Machine-learning estimates, not calculations

estimated r2SCAN+rVV10 gives the CuAl2-type Ta2Si(101)/CuPd(110) interface (remark: this method has passed no lab check, and failed one on pairs that react) a W_sep of 4.3 J/m². estimated r2SCAN+rVV10 gives Pnnm Pd2B(101) on P-42_1c Pd4S(100) a W_sep of 3.8 J/m². estimated r2SCAN+rVV10 predicts that Fm-3m Al(100) on Pm-3m HoRh(110) has a W_sep of 3 J/m². estimated r2SCAN+rVV10 predicts that Pnnm NiSb2(010) on P-3m1 BaMg2As2(0001) (remark: this method failed a lab check: work of separation) has a W_sep of 0.8 J/m². estimated r2SCAN+rVV10 gives P-4m2 InGaSb2(100) [zincblende (110)] on P6_3/mmc AgCoO2(0001) a W_sep of 1.6 J/m². estimated r2SCAN+rVV10 predicts that Pnma SrCaSi(100) on Pnma Mg2SiO4(100) has a W_sep of 1.4 J/m². estimated r2SCAN+rVV10 predicts that P6_3/mmc YSF(0001) on Cmcm BaZnOS(110) has a W_sep of 1.1 J/m². estimated r2SCAN+rVV10 gives Cmmm Ta5B6(111) on F-43m GaP(110) (remark: this method failed a lab check: work of separation) a W_sep of 2 J/m². estimated r2SCAN+rVV10 predicts that Pa-3 CuS2(100) on Pbcn FeAl3Si2(001) has a W_sep of 3.3 J/m². estimated r2SCAN+rVV10 predicts that P6_3/mmc NiSb(10-11) on Pm-3m NbRh3(110) has a W_sep of 3.3 J/m². estimated r2SCAN+rVV10 gives C2/m NbSb2(20-1) on Pnma Ni2Si(100) a W_sep of 2.6 J/m². estimated r2SCAN+rVV10 gives Fm-3m NaBr(110) on R-3m KSmS2(10-14) a W_sep of 0.4 J/m².